Properties predicted by machine learning for materials that may not exist (not first-principles results)

Cmc21 Bi2GeO5(110) on P42/mnm SnO2(100), fit 2 | ML-r²SCAN+rVV10 with HSE06 band edges | hole barrier from Bi<sub>2</sub>GeO<sub>5</sub> into SnO<sub>2</sub> 1.27 eV
Si<sub>2</sub>N<sub>2</sub>O(110) on a NbVO<sub>5</sub>(100) [Pnma] substrate | ML-r²SCAN+rVV10 with HSE06 band edges | hole barrier from Si<sub>2</sub>N<sub>2</sub>O into NbVO<sub>5</sub> 1.37 eV